# Estimates from a network trained on simulations for possibly hypothetical materials

With ML-r2SCAN meta-GGA, we obtain for the AlSb(001)/PdSi interface an interface energy per unit area of 0.43 J m⁻².